Neither calculated nor measured, every value below is a machine-learned model's estimate of what the named method would find. Some random noise has been added.

Estimated r2SCAN+rVV10 | an overlayer of Ir(001) on anti-CdI2-type Nb2C(01-11) with N at a dose of 1.1e15 cm^-2 at the buried interface (remark: this method has passed no lab check, and failed one on pairs that react) | impurity-modified work of separation | 2.52 J/m2
Q: What is the estimated r2SCAN segregation energy per atom (most stable interface position minus a position inside the semiconductor) for one Ge atom in place of a host Si atom in the interfacial region of amorphous Al0.6Nd0.4O1.5/Si(001) (remark: an idealized interface; a learned potential made the glass)? A: about 0.10 eV.
Modelling fluorite CeO2 with Se on the O sublattice sitting right next to the Fe_Ce substitutional defect with estimated HSE06, one finds that the neutral binding energy (referenced to the two isolated neutral defects, positive if pairing is favoured) is about 3.18 eV.
We consider one Au atom in an interstitial position added to a vacancy decorated with two S on adjacent substitutional sites in Si (remark: all defects neutral), for which the estimated HSE06 incremental interstitial binding energy is 3.8 eV.
The value we adopt for the estimated HSE06 binding energy (neutral pair relative to its separate neutral parts, positive if bound) of a defect pair in MgO (Fm-3m) with S at a site normally held by O next to the Au_Mg substitutional defect is 1.4 eV.
The estimated HSE06 prediction for the binding energy of the 1NN complex of a single Nb atom replacing Ca with a single W interstitial in CaF2 (remark: all defects neutral) is about 2.8 eV.
Estimated HSE06 puts the defect-defect binding energy for Nb at an interstitial site and an extra Pt atom between lattice sites side by side in orthorhombic Si2N2O (remark: all defects neutral) at 2.1 eV.
For a complex of a monovacancy and a substitutional Ti atom at nearest-neighbour separation in Si (Fd-3m), we find the estimated HSE06 binding energy (cost of moving the two defects far apart, all species neutral) to be 3.20 eV.
Going by estimated r2SCAN, the segregation energy per dopant atom for Au at an interstitial site sitting between the NiSi2 (fluorite type) film and the Ge(001) surface (remark: an idealized interface) should be -2.32 eV.
At the estimated HSE06 level, the defect-pair binding energy for In0.5Ga0.5As, with In and Ga in alternate (001) planes (the real alloy is mostly random) containing one Zr atom in place of a host In atom and an extra Sc atom between lattice sites as nearest neighbours (remark: all defects neutral) is -0.1 eV.
This section concerns F at a site normally held by O next to a single As atom replacing Al in Al2O3 (R-3c) (remark: all defects neutral), whose pair binding energy in estimated HSE06 is 1.3 eV.
Density functional theory with estimated HSE06 puts the defect-pair binding energy for Cr on the Sn sublattice with the Sb_O substitutional defect as its nearest neighbour in litharge-type SnO (remark: all defects neutral) at 0.1 eV.
